Estimates from a network trained on simulations for materials that may not exist:

With ML-r2SCAN+rVV10, we obtain for amorphous arsenic-tellurium-sulfur (3 at.% As, 33 at.% Te and 64 at.% S) (remark: a learned potential made the glass) an energy of formation of 0.12 eV/atom.

Calculations on a-Ga27.4Sr11.5Al9.1O23.4N28.6 with ML-r2SCAN+rVV10 (remark: a learned potential made the glass) yield an energy of formation of -1.59 eV/atom.

With ML-r2SCAN+rVV10, we obtain for amorphous molybdenum-boron (58 at.% Mo and 42 at.% B, ρ = 2.254 g/cm³) (remark: a learned potential made the glass) an energy of formation of 0.03 eV/atom.

Calculations on amorphous Zr26Se63Te11 with ML-r2SCAN+rVV10 (remark: a learned potential made the glass) yield an energy of formation of -0.94 eV/atom.

Calculations on amorphous Sr50Si41Al9 oxide with ML-r2SCAN+rVV10 (remark: a learned potential made the glass) yield an energy of formation of -3.24 eV/atom.

Calculations on cobalt-aluminum-phosphorus-carbon metallic glass (72 at.% Co, 7 at.% Al, 14 at.% P and 7 at.% C) with ML-r2SCAN (remark: a learned potential made the glass) yield an energy of formation of -0.04 eV/atom.

With ML-r2SCAN+rVV10, we obtain for amorphous tantalum-boron-hydrogen (36 at.% Ta, 45 at.% B and 19 at.% H, ρ = 2.495 g/cm³) (remark: a learned potential made the glass) an energy of formation of -0.08 eV/atom.

Calculations on amorphous arsenic-tellurium-sulfur (10 at.% As, 77 at.% Te and 13 at.% S) with ML-r2SCAN+rVV10 (remark: a learned potential made the glass) yield an energy of formation of 0.11 eV/atom.

Calculations on amorphous Fe47Ti26Si27 with ML-r2SCAN (remark: a learned potential made the glass) yield an energy of formation of -0.25 eV/atom.

Calculations on a-Si20.76W8.85La0.92O69.47 with ML-r2SCAN+rVV10 (remark: a learned potential made the glass) yield an energy of formation of -2.70 eV/atom.

Calculations on amorphous Sb25Ga6S69 with ML-r2SCAN+rVV10 (remark: a learned potential made the glass) yield an energy of formation of -0.17 eV/atom.

Calculations on amorphous Ni83Sr17 with ML-r2SCAN (remark: a learned potential made the glass) yield an energy of formation of 0.09 eV/atom.

With ML-r2SCAN, we obtain for iron-nickel-boron metallic glass (73 at.% Fe, 5 at.% Ni and 22 at.% B) (remark: a learned potential made the glass) an energy of formation of 0.01 eV/atom.

With ML-r2SCAN+rVV10, we obtain for a-Hf24Ge10.8O56.8N8.5 (remark: a learned potential made the glass) an energy of formation of -2.86 eV/atom.

With ML-r2SCAN+rVV10, we obtain for amorphous Fe83La17 oxynitride with 40% N (remark: a learned potential made the glass) an energy of formation of -1.48 eV/atom.

With ML-r2SCAN+rVV10, we obtain for a-Hf30.6Pb4.2O65.3 (remark: a learned potential made the glass) an energy of formation of -3.52 eV/atom.

With ML-r2SCAN+rVV10, we obtain for a-Si22Al17.3O42.5N18.2 (remark: a learned potential made the glass) an energy of formation of -2.42 eV/atom.

Calculations on amorphous Sn40Ga33In27 oxide with ML-r2SCAN+rVV10 (remark: a learned potential made the glass) yield an energy of formation of -1.83 eV/atom.

With ML-r2SCAN+rVV10, we obtain for a-Al24.8Mg7.6Hf4.4Si3.2O60 (remark: a learned potential made the glass) an energy of formation of -3.23 eV/atom.

With ML-r2SCAN+rVV10, we obtain for a-Hf18.4La7.7Nb7.3O66.6 (remark: a learned potential made the glass) an energy of formation of -3.56 eV/atom.

With ML-r2SCAN+rVV10, we obtain for amorphous silicon magnesium oxynitride (Si0.61Mg0.39O0.398N0.808) (remark: a learned potential made the glass) an energy of formation of -1.72 eV/atom.

Calculations on amorphous tellurium-selenium (17 at.% Te and 83 at.% Se) with ML-r2SCAN+rVV10 (remark: a learned potential made the glass) yield an energy of formation of 0.10 eV/atom.

Calculations on a-Zr16.1Sc10.2Ge8.8O65 with ML-r2SCAN+rVV10 (remark: a learned potential made the glass) yield an energy of formation of -3.20 eV/atom.

Calculations on amorphous germanium-tellurium-selenium-sulfur (25 at.% Ge, 12 at.% Te, 38 at.% Se and 25 at.% S) with ML-r2SCAN+rVV10 (remark: a learned potential made the glass) yield an energy of formation of -0.16 eV/atom.

With ML-r2SCAN+rVV10, we obtain for amorphous arsenic-carbon-tellurium (42 at.% As, 23 at.% C and 35 at.% Te) (remark: a learned potential made the glass) an energy of formation of 0.09 eV/atom.

Calculations on amorphous Al54H46 at 1.620 g/cm³ with ML-r2SCAN+rVV10 (remark: a learned potential made the glass) yield an energy of formation of -0.12 eV/atom.

Calculations on amorphous germanium-antimony-tellurium-selenium (25 at.% Ge, 47 at.% Sb, 22 at.% Te and 6 at.% Se) with ML-r2SCAN+rVV10 (remark: a learned potential made the glass) yield an energy of formation of 0.08 eV/atom.

With ML-r2SCAN+rVV10, we obtain for amorphous Zn63In20Ag17 oxide (remark: a learned potential made the glass) an energy of formation of -1.43 eV/atom.

With ML-r2SCAN+rVV10, we obtain for a-Si29.1Ba3.3P2.5Zr1.5O49.7N14 (remark: a learned potential made the glass) an energy of formation of -2.53 eV/atom.

With ML-r2SCAN+rVV10, we obtain for amorphous germanium-antimony-tellurium-sulfur (27 at.% Ge, 15 at.% Sb, 17 at.% Te and 41 at.% S) (remark: a learned potential made the glass) an energy of formation of -0.14 eV/atom.

With ML-r2SCAN, we obtain for titanium-zirconium-calcium metallic glass (44 at.% Ti, 37 at.% Zr and 19 at.% Ca) (remark: a learned potential made the glass) an energy of formation of 0.26 eV/atom.

Calculations on amorphous germanium-antimony-selenium-sulfur (15 at.% Ge, 10 at.% Sb, 41 at.% Se and 34 at.% S) with ML-r2SCAN+rVV10 (remark: a learned potential made the glass) yield an energy of formation of -0.12 eV/atom.